Compound  Space group  Case  Theory  Remark  Result
CaFe₄BiPO₁₁  P1̄  -  ML-r²SCAN+U  -  shear modulus 55 GPa
Sr₃B₂N₄  Cmce  -  ML-DD-r²SCANH  -  predicted band gap 4.40 eV
Ba₂Ca₃Ag₄ intermetallic  P2₁/c  (010) facet  ML-DFT (r2SCAN)  -  work function 2.64 eV
junction between BaTi₀.₇₅Zr₀.₂₅O₃ and Ag₀.₅K₀.₅NbO₃, strained to CaTiO₃ (001)  -  -  an ML model of a dielectric-dependent hybrid + spin-orbit coupling  this method failed a lab check  electron barrier from the first layer into the second -0.44 eV
In0.5Ga0.5As/In0.25Al0.6875Ga0.0625As on InP(001)  -  -  ML-HSE06 + spin-orbit coupling  this method failed a lab check  electron barrier from the first layer into the second 0.76 eV
crystalline Ru₃Mg on top of a-HfO₂, with 7 O/nm² at the interface  -  -  ML-DFT (r2SCAN)  a learned potential made the glass; this method failed a lab check  effective work function 4.55 eV
LaEuGd₃ intermetallic  P3̄m1  -  ML-DFT (r2SCAN)  -  plasma frequency 1.78 eV
FrFe₂Cl₇ (francium iron chloride)  P1̄  -  ML-hybrid DFT (HSE06)  -  predicted band gap 3.26 eV
a-HfBaLaOx (Hf:Ba:La = 73:20:7)  -  -  ML-r²SCAN+rVV10  a learned potential made the glass  density 8.10 g/cm³
a-InGaAlZnOx (In:Ga:Al:Zn = 36:32:24:8)  -  -  ML-r²SCAN+rVV10  a learned potential made the glass  density 5.43 g/cm³
Mg₂ZnS₃ (magnesium zinc sulfide)  Cc  Al atom occupying a Zn lattice site (Al_Zn)  an ML model of the study of a defect (r²SCAN, against HSE06's band edges)  further charges may be stable  defect's formation energy in mid-gap, under the growth that favours it -0.58 eV
Li₂GeTe₃  Cmc2₁  (110) facet, from the bulk band edges  ML-r²SCAN+rVV10  -  ionization energy 5.43 eV
CaScGe (calcium scandium germanide)  I4/mmm  neutral Sc vacancy defect (v_Sc), under scandium-rich conditions  ML-DFT (r2SCAN)  -  formation energy 1.83 eV
PrMgSi (praseodymium magnesium silicide)  P6̄2m  -  ML-DFT (r2SCAN)  -  formation energy -0.59 eV per atom
C2/c Li3TaO4(001) on P-3m1 MgI2(0001)  -  -  ML-r²SCAN+rVV10  this method failed a lab check  work of separation 0.27 J/m²
amorphous Mg49Ta32N14Si5 oxide  -  -  ML-DFT (r2SCAN)  a learned potential made the glass  static dielectric constant 13.5
chalcopyrite AgInTe₂ (110) with a hexagonal NbSe₂ (0001) overlayer  -  -  ML-r²SCAN+rVV10 with HSE06 band edges  this method failed a lab check  electron barrier 0.59 eV
ordered In₀.₅Ga₀.₅Se₀.₅S₀.₅  P3m1  (112̄0) facet, from the bulk band edges  ML-hybrid DFT (HSE06)  -  ionization energy 5.60 eV
Y₂VO₄(PO₄)  I4̄m2  -  ML-DFT (r2SCAN)  -  static dielectric constant 9.7
amorphous As84Sc10Y6 oxynitride with 39% N  -  -  ML-DFT (r2SCAN)  a learned potential made the glass  formation energy -1.45 eV/atom
Sc₁₁BiTe₄As₆  C2/m  -  ML-DFT (r2SCAN)  -  formation energy -1.44 eV per atom
Ga₄O₅ (gallium oxide)  P6₃/mmc  -  ML-DFT (r2SCAN)  -  bulk modulus 125 GPa
amorphous silicon titanium oxide (Si₀.₈₅Ti₀.₁₅O₂)  -  -  ML-DFT (r2SCAN)  a learned potential made the glass  predicted gap with tail states 3.94 eV
Se in an hcp Co matrix (T = 900 K)  -  -  ML-DFT (r2SCAN)  -  free energy of segregation to grain boundaries -0.69 eV